Surrogate-model predictions

copper(100) (Fm-3m)/SrHg(100) (Pm-3m) was studied in ML-estimated r2SCAN+rVV10, where its work of separation per unit area equals 2.08 J m⁻².

Within ML-estimated r2SCAN+rVV10, Pnma Ni3B(010) on Fm-3m Al(110) is found to have a work of separation per unit area of 4.68 J m⁻².

PrHg(110) (Pm-3m)/Cu3Sn(100) (Pmmn) was studied in ML-estimated r2SCAN+rVV10, where its work of separation per unit area equals 2.01 J m⁻².

Within ML-estimated r2SCAN+rVV10, iron rhodium (100) (Pm-3m)/lithium telluride (110) (Fm-3m) (remark: this method failed a lab check: work of separation) is found to have a work of separation per unit area of 1.34 J m⁻².

Within ML-estimated r2SCAN+rVV10, tungsten mononitride (0001) (P-6m2)/vanadium diboride (10-11) (P6/mmm) is found to have a work of separation per unit area of 5.45 J m⁻².

beryllium oxide (0001)A (P6_3mc)/magnesium fluoride (101) (P4_2/mnm) was studied in ML-estimated r2SCAN+rVV10, where its work of separation per unit area equals 1.27 J m⁻².

Within ML-estimated r2SCAN+rVV10, divanadium carbide (110) (Pbcn)/pentaniobium trisilicide (110) (I4/mcm) is found to have a work of separation per unit area of 4.8 J m⁻².

Within ML-estimated r2SCAN+rVV10, tin(110) (I4_1/amd)/TiRe(110) (Pm-3m) is found to have a work of separation per unit area of 3.29 J m⁻².